Machine-learning estimates, not calculations

| Compound | Space group | Case | Functional | Remark | Acceptor ionization energy (-1/0) [eV] |
|---|---|---|---|---|---|
| zinc-blende Si0.5Ge0.5 | F-43m | Pd_Si-Na_i pair, long-range-ordered alloy | ML-HSE | shallow levels aren't counted | 0.68 |